Rough figures, taken from calculations and perturbed at random

Crystal & Symmetry & System & Method & Remark & Result \\
\hline
theta-Al2O3 & C2/m & Hf on Al's site & approximate HSE06 hybrid DFT & - & trap level Et − Ev (0/1-) 5.33 eV \\
ferroelectric orthorhombic HfO2 & - & F-Zr pair (F(O)–Zr(Hf)) & approximate HSE06 hybrid DFT & some electrons of F_O–Zr_Hf(-3) may be the host's own & trap level Et − Ev (0/3-) 5.09 eV \\
diamond cubic Si & Fd-3m, No. 227 & Ge-Cl pair (Ge(Si)–Cl(i)) & approximate HSE06 hybrid DFT & at or just beyond a band edge in HSE06 & trap level Et − Ev (0/1-) 0.93 eV \\